# A fitted model's guesses for possibly hypothetical materials (not first-principles results)

Crystal & Method & Remark & Work of separation W$_{sep}$ without relaxation [J/m2] \\
\hline
Ru$_{3}$Ti in contact with a-Al$_{2}$O$_{3}$ & ML-r2SCAN meta-GGA & a learned potential made the glass & 2.26 \\